# Predictions of a model fitted to DFT for real and hypothetical materials

orthorhombic InS(010)/monoclinic HfSe3(001) heterostructure; ML-r2SCAN+rVV10 with HSE06 band edges; band offset VBM(InS) − VBM(HfSe3): -0.94 eV
P-3m1 MgBr2(0001) on Ibam Ba2ZnAs2(010); ML-r2SCAN+rVV10 with HSE06 band edges; band offset VBM(MgBr2) − VBM(Ba2ZnAs2): -4.94 eV
tetragonal MgF2(100)/InSe(0001) [P63/mmc] heterostructure; ML-r2SCAN+rVV10 with HSE06 band edges; band offset VBM(MgF2) − VBM(InSe): -5.67 eV
rhombohedral GaGeTe(0001)/cubic InP(110) heterostructure; ML-r2SCAN+rVV10 with HSE06 band edges; band offset VBM(GaGeTe) − VBM(InP): 0.64 eV
orthorhombic RuSb2(010)/monoclinic HfS3(001) heterostructure; ML-r2SCAN+rVV10 with HSE06 band edges; band offset VBM(RuSb2) − VBM(HfS3): 0.95 eV
cubic BaF2(111)/cubic ScPdSb(100) heterostructure; ML-r2SCAN+rVV10 with HSE06 band edges; band offset VBM(BaF2) − VBM(ScPdSb): -6.50 eV
tetragonal PrOI(001)/cubic Si(110) heterostructure, lattice match 2; ML-r2SCAN+rVV10 with HSE06 band edges (remark: 4f levels left out); band offset VBM(PrOI) − VBM(Si): -1.67 eV
cubic SiC2N4(100)/cubic AlP(110) heterostructure; ML-r2SCAN+rVV10 with HSE06 band edges; band offset VBM(SiC2N4) − VBM(AlP): -1.29 eV
rhombohedral KYS2(0001)/trigonal CaMg2N2(10-11) heterostructure, lattice match 3; ML-r2SCAN+rVV10 with HSE06 band edges; band offset VBM(KYS2) − VBM(CaMg2N2): -0.73 eV
orthorhombic CrSBr(001)/cubic Li2AgSb(110) heterostructure; ML-r2SCAN+rVV10 with HSE06 band edges; band offset VBM(CrSBr) − VBM(Li2AgSb): -1.90 eV
SiO2(100) [I-42d]/tetragonal AgGaTe2(110) heterostructure; ML-r2SCAN+rVV10 with HSE06 band edges; band offset VBM(SiO2) − VBM(AgGaTe2): -4.09 eV
F-43m CdSe(100) on R-3m KPrS2(0001); ML-r2SCAN+rVV10 with HSE06 band edges (remark: 4f levels left out); band offset VBM(CdSe) − VBM(KPrS2): 0.63 eV
monoclinic HfZrO4(001) [ferroelectric hafnia (100)]/monoclinic Nb2O5(100) heterostructure; ML-r2SCAN+rVV10 with HSE06 band edges; band offset VBM(HfZrO4) − VBM(Nb2O5): -0.11 eV
hexagonal ZnO(0001)A/monoclinic B4C(010) heterostructure; ML-r2SCAN+rVV10 with HSE06 band edges; band offset VBM(ZnO) − VBM(B4C): -1.07 eV
monoclinic GdTaO4(010)/monoclinic Ga2O3(100) heterostructure, lattice match 2; ML-r2SCAN+rVV10 with HSE06 band edges (remark: 4f levels left out); band offset VBM(GdTaO4) − VBM(Ga2O3): -0.47 eV
cubic NbFeSb(110)/cubic GaAs(110) heterostructure, lattice match 2; ML-r2SCAN+rVV10 with HSE06 band edges; band offset VBM(NbFeSb) − VBM(GaAs): 0.24 eV
cubic CdSe(110)/tetragonal ZrO2(001) heterostructure; ML-r2SCAN+rVV10 with HSE06 band edges; band offset VBM(CdSe) − VBM(ZrO2): 2.59 eV
monoclinic As2Te3(100)/tetragonal ZnAl2Te4(100) heterostructure; ML-r2SCAN+rVV10 with HSE06 band edges; band offset VBM(As2Te3) − VBM(ZnAl2Te4): 1.17 eV
rhombohedral Ba3V2O8(0001)/cubic SrTiO3(100) heterostructure, lattice match 2; ML-r2SCAN+rVV10 with HSE06 band edges; band offset VBM(Ba3V2O8) − VBM(SrTiO3): -0.56 eV
InSe(0001) [P-6m2]/cubic BaS(100) heterostructure; ML-r2SCAN+rVV10 with HSE06 band edges; band offset VBM(InSe) − VBM(BaS): -0.37 eV
orthorhombic LaCrO3(001)/monoclinic LuTaO4(010) heterostructure; ML-r2SCAN+rVV10 with HSE06 band edges; band offset VBM(LaCrO3) − VBM(LuTaO4): 1.42 eV
P-4m2 AlInP2(112) [zincblende (110)] on F-43m ZnS(111)A, fit 2; ML-r2SCAN+rVV10 with HSE06 band edges; band offset VBM(AlInP2) − VBM(ZnS): 0.90 eV
cubic CaSe(100)/cubic ZnSe(110) heterostructure; ML-r2SCAN+rVV10 with HSE06 band edges; band offset VBM(CaSe) − VBM(ZnSe): 0.16 eV
orthorhombic Bi2MoO6(100)/rhombohedral KLaTe2(0001) heterostructure; ML-r2SCAN+rVV10 with HSE06 band edges; band offset VBM(Bi2MoO6) − VBM(KLaTe2): -2.91 eV